Predictions of a model fitted to DFT for materials that may not exist (not calculations).

- In₃AuY (space group I4mm): ML-r2SCAN meta-GGA Pugh's ductility index (B/G) 2.9
- Au₂VMnTb₄ (space group P4/mmm): ML-r2SCAN meta-GGA Pugh's ductility index (B/G) 2.2
- TlRh2 (space group Fd-3m): ML-r2SCAN meta-GGA Pugh's ductility index (B/G) 3.3
- SrSi₄Ru₃Rh (space group P6/mmm): ML-r2SCAN meta-GGA Pugh's ductility index (B/G) 1.8
- NiFe₅TaHf₂ (space group P6̄m2): ML-r2SCAN meta-GGA Pugh's ductility index (B/G) 2.1
- Ga₂Nb₅Y₈Ge₅B₂ (space group P1): ML-r2SCAN meta-GGA Pugh's ductility index (B/G) 1.6
- AgLiSe₂ (space group P2₁/c): ML-r²SCAN+rVV10 Pugh's ductility index (B/G) 2.4
- Ca₃B₂O₆ (space group C2/m): ML-r2SCAN meta-GGA Pugh's ductility index (B/G) 2.4
- Ni₆HfGe₆ (space group P6/mmm): ML-r2SCAN meta-GGA Pugh's ductility index (B/G) 2.3
- PdTe₂Cl₁₂ (space group P1̄): ML-r²SCAN+rVV10 Pugh's ductility index (B/G) 2.0
- SbOF (space group Pna2₁): ML-r²SCAN+rVV10 Pugh's ductility index (B/G) 1.5
- HgAg₂In₂La₆Se₉ (space group P3̄m1): ML-r²SCAN+rVV10 Pugh's ductility index (B/G) 2.5
- Gd₃SbO₃ (space group C2/m): ML-r2SCAN meta-GGA Pugh's ductility index (B/G) 2.2
- Ni₆Fe₇ZnAl₃La₂ (space group C2/m): ML-r2SCAN meta-GGA Pugh's ductility index (B/G) 2.4
- AuOsSr₄ (space group P4/mmm): ML-r2SCAN meta-GGA Pugh's ductility index (B/G) 2.4
- Pd₃Cu₂₀Fe₅Mn₂ (space group P4/mmm): ML-r2SCAN meta-GGA Pugh's ductility index (B/G) 2.8
- Ir₃Ni₄Fe₂Zn₂Al (space group R3̄m): ML-r2SCAN meta-GGA Pugh's ductility index (B/G) 2.5
- Ti4GaC2S (space group P-6m2): ML-r2SCAN meta-GGA Pugh's ductility index (B/G) 1.3
- Rh2Se3 (space group R-3c): ML-r2SCAN meta-GGA Pugh's ductility index (B/G) 2.1
- GaNi₃Ge (space group C2/m): ML-r2SCAN meta-GGA Pugh's ductility index (B/G) 2.6
- PdGaTa₆ (space group I4/mmm): ML-r2SCAN meta-GGA Pugh's ductility index (B/G) 3.3
- Zn₆Mg₄La₃Ba₃ (space group P6₃mc): ML-r2SCAN meta-GGA Pugh's ductility index (B/G) 2.0
- CrSi₂Se (space group Cmcm): ML-r²SCAN+rVV10 Pugh's ductility index (B/G) 1.4
- RhOs₂Bi₃Sm₃ (space group C2/m): ML-r2SCAN meta-GGA Pugh's ductility index (B/G) 2.5